Estimates for ideal, clean interfaces

surrogate r²SCAN+rVV10 run on Fm-3m VN(100) on P4mm PbTiO3(100) (remark: this method failed a lab check: work of separation) finished: work of separation = 2.46 J/m²
surrogate r²SCAN+rVV10 run on NbRh3 (100) (Pm-3m) grown on Sb2S3 (100) (Pnma) (remark: this method failed a lab check: work of separation) finished: work of separation = 2.15 J/m²
surrogate r²SCAN+rVV10 run on Pd4Se (001) (P-42_1c) grown on Co2Si (001) (Pnma) finished: work of separation = 4.04 J/m²
surrogate r²SCAN+rVV10 run on Fm-3m LaTe(100) on I4/mmm Pt2Si(100) finished: work of separation = 2.11 J/m²
surrogate r²SCAN+rVV10 run on Im-3m Ta(110) on I4/mcm Mo5Si3(110) finished: work of separation = 4.63 J/m²
surrogate r²SCAN+rVV10 run on SrMg (110) (Pm-3m) grown on Ti2Se (100) (Pnnm) finished: work of separation = 1.72 J/m²
surrogate r²SCAN+rVV10 run on SrBi2Ta2O9 (100) (Cmc2_1) grown on BaCO3 (101) (Pnma) finished: work of separation = 0.87 J/m²
surrogate r²SCAN+rVV10 run on Sc(0001) on Al2O3(11−20) (corundum structure) (remark: this method failed a lab check: a work of adhesion's change between two substrates) finished: work of separation = 2.31 J/m²
surrogate r²SCAN+rVV10 run on NbTe4 (111) (P4/mcc) grown on ZrN (100) (Fm-3m) finished: work of separation = 1.25 J/m²
surrogate r²SCAN+rVV10 run on Rh (110) (Fm-3m) grown on MgH2 (110) (P4_2/mnm) (remark: this method failed a lab check: work of separation) finished: work of separation = 2.45 J/m²
surrogate r²SCAN+rVV10 run on Cu3Al (100) (Pmmn) grown on YRh2 (110) (Fd-3m) finished: work of separation = 3.17 J/m²
surrogate r²SCAN+rVV10 run on MgSiAs2 (001) (I-42d) grown on SiC (100) (F-43m) finished: work of separation = 3.43 J/m²
surrogate r²SCAN+rVV10 run on CuAu(101) on KBr(001) (rock salt structure) (remark: this method failed a lab check: a work of adhesion's change between two substrates) finished: work of separation = 0.48 J/m²
surrogate r²SCAN+rVV10 run on Fm-3m Cu(110) on P-3m1 Ag2F(01-11) finished: work of separation = 1.97 J/m²
surrogate r²SCAN+rVV10 run on Ca(111) on PdCoO2(01−12) (delafossite structure) (remark: this method has passed no lab check, and failed one on pairs that react) finished: work of separation = 2.64 J/m²
surrogate r²SCAN+rVV10 run on Mg(0001) on Cu2O(111) (cuprite structure) (remark: this method failed a lab check: a work of adhesion's change between two substrates) finished: work of separation = 2.34 J/m²
surrogate r²SCAN+rVV10 run on Ir2Si (100) (Pnma) grown on Hf3Ge2 (110) (P4/mbm) finished: work of separation = 5.23 J/m²
surrogate r²SCAN+rVV10 run on FeP2 (010) (Pnnm) grown on Si2CN4 (100) (Aea2) finished: work of separation = 1.28 J/m²
surrogate r²SCAN+rVV10 run on Li(110) on WO3(001) (monoclinic tungsten trioxide structure) (remark: this method failed a lab check: a work of adhesion's change between two substrates) finished: work of separation = 2.7 J/m²
surrogate r²SCAN+rVV10 run on Au (001) in contact with K-ended KMgF3 (001) (remark: this method failed a lab check: a work of adhesion's change between two substrates) finished: work of separation = 0.37 J/m²
surrogate r²SCAN+rVV10 run on FePt (001) (P4/mmm) grown on RhTe (10-10) (P6_3/mmc) finished: work of separation = 2.98 J/m²
surrogate r²SCAN+rVV10 run on V3B4 (001) (Immm) grown on LaTe (100) (Fm-3m) finished: work of separation = 2.22 J/m²
surrogate r²SCAN+rVV10 run on GaF3 (01-12) (R-3c) grown on BaI2 (101) (Pnma) finished: work of separation = 0.58 J/m²
surrogate r²SCAN+rVV10 run on Cd (0001) in contact with Bi2O3 (010) (remark: this method failed a lab check: a work of adhesion's change between two substrates) finished: work of separation = 0.47 J/m²